Approximate values from a learned model for possibly hypothetical materials (not first-principles results):

When interstitial Ca in Ca2Mn2CSe3O12 (P2) is calculated with ML-r²SCAN with HSE06 band edges (remark: further charges may be stable), the transition level ε(+/0) measured from the VBM is 2.7 eV.
We ran ML-HSE06 + SOC on the ZnMgS (Zn fraction 0.0625)/Al0.25Ga0.75As0.5P0.5 interface, coherently strained to (110)-oriented GaAs (remark: this method failed a lab check) and found that its valence-band offset (Zn0.0625Mg0.9375S minus Al0.25Ga0.75As0.5P0.5) is -2.3 eV.
When a neutral Mn vacancy in Mn2Co2InAl3 (C2/m) (Mn-rich) is calculated with ML-DFT-r2SCAN, the defect formation energy is 0.4 eV.
We ran ML-r²SCAN with HSE06 band edges on V_B in calcium metaborate (P21/c) (in the growth environment that most promotes this defect) (remark: further charges may be stable) and found that its formation energy with the Fermi level at midgap is 0.4 eV.
When the (331) surface plane of IrIn2 (Fm-3m) is calculated with ML-DFT-r2SCAN, the WF is 4.3 eV.
We ran ML-r²SCAN with HSE06 band edges on La4Rh3 on GaN(000-1) (remark: this method failed a lab check) and found that its electron barrier height is 1.1 eV.
When Rb2SrNpTe4 (P2/m) is calculated with ML-r²SCAN+rVV10, the static dielectric constant κ is 11.
When a-Si0.48Te0.35S0.17 is calculated with ML-r²SCAN with HSE06's shift (remark: a learned potential made the glass; this method failed a lab check), the predicted Tauc gap is 1.4 eV.
We ran ML-RPBE on the (001) surface plane of ZnNiTe (P4/nmm) and found that its adsorption energy of atomic hydrogen at the GGA-RPBE level is 0.9 eV.
We ran an ML model of a dielectric-dependent hybrid + SOC on the Sr0.5Pb0.5HfO3/PbHfO3 interface, coherently strained to (001)-oriented LaInO3 (remark: this method failed a lab check) and found that its valence-band offset (Sr0.5Pb0.5HfO3 minus PbHfO3) is 0.0 eV.
We ran ML-r²SCAN+rVV10 with HSE06 band edges on V(110)/paratellurite-type TeO2(101) and found that its electron barrier height is 1.6 eV.
When ordered Li0.5K0.5F (C2/m) is calculated with ML-DFT-r2SCAN, the effective mass of electrons is 0.6 m_0.
We ran ML-r²SCAN+U and HSE06 on Sr2LaTi4Sb3O14 (R3) and found that its static dielectric constant κ is 29.
When the (101) surface of Mg7Au2In (I4/mmm) is calculated with an ML model of the study of adsorption in HSE06+D4 (starting from r²SCAN's structures), the E_ads of CO (HSE06+D4) is -0.7 eV.
When 1L-WSSe (S side down) in contact with AuIn2(111) is calculated with ML-r²SCAN+rVV10, the ideal work of separation (unrelaxed) is 0.4 J m⁻².
We ran ML-DFT-r2SCAN on Ti3TaAl2C2 (P3m1) and found that its ΔEf is -0.8 eV per atom.
When Mg_i in Ag2GeSe2S (Cmc21) is calculated with an ML model of the study of a defect (r²SCAN+rVV10, against HSE06's band edges) (remark: further charges may be stable), the defect formation energy (DFE) with EF at the center of the band gap, under defect-favoring growth conditions is 1.8 eV.
We ran an ML model of a dielectric-dependent hybrid + SOC on the PbTiO3/SrZr0.5Sn0.5O3 interface, coherently strained to (001)-oriented KTaO3 (remark: this method failed a lab check) and found that its valence-band offset (PbTiO3 minus SrZr0.5Sn0.5O3) is 1.7 eV.
When GaAs0.9375Sb0.0625/ZnTe on Zn0.375Mg0.625S(001) is calculated with ML-HSE06 + SOC (remark: this method failed a lab check), the valence-band offset (GaAs0.9375Sb0.0625 minus ZnTe) is -0.2 eV.
We ran ML-DFT-r2SCAN on Y2Zn2TaN5 (P1) and found that its bulk modulus B0 is 148 GPa.
We ran ML-DFT-r2SCAN on Sc3Pt5Ge2 (P4/mbm) and found that its plasma frequency ωp is 3.5 eV.
We ran ML-DFT-HSE06 on CsYTi2O6 (C2/c) and found that its predicted VBM–CBM gap is 5.6 eV.
We ran ML-DFT-r2SCAN on amorphous SiO2/HfO2 with a mixed-oxide dipole layer (75% Ti, 25% Lu) (remark: a learned potential made the glass; this method failed a lab check; the HfO2 is largely crystalline) and found that its Vt shift is -0.06 V.
We ran ML-r²SCAN+U on Mg9Mn3(PO4)8 (P-1) and found that its effective mass of electrons is 0.5 m_0.
When the (105) surface plane of W2CoB2 (Immm) is calculated with ML-DFT-r2SCAN, the WF is 4.9 eV.
We ran ML-DFT-r2SCAN on AgPO2 (C2) (at 300 K) and found that its κL (isotopically pure) is 1.5 W/m-K.
When a-Si0.65Al0.27La0.08O1.825 is calculated with ML-DFT-r2SCAN (remark: a learned potential made the glass), the predicted band gap including tail states is 4.4 eV.
When the (111) surface plane of MgGa9Al2 (P4/mmm) is calculated with ML-RPBE, the adsorption energy of atomic hydrogen at the GGA-RPBE level is 0.3 eV.
We ran ML-DFT-r2SCAN on the (21-31) surface plane of YPt2Si (P6222) and found that its WF is 4.1 eV.
When a Na2O(110) [Fm-3m]/ZnTe(110) [F-43m] junction is calculated with ML-r²SCAN+rVV10 (remark: this method failed a lab check), the work of separation (WoS) is 1.1 J m⁻².
When a-Zn0.56Zr0.23In0.21O1.335 is calculated with ML-r²SCAN+rVV10 (remark: a learned potential made the glass), the Young's modulus E is 105 GPa.
We ran ML-DFT-r2SCAN on Ba2SrTe3H4O3F8 (P21) and found that its predicted VBM–CBM gap is 4.4 eV.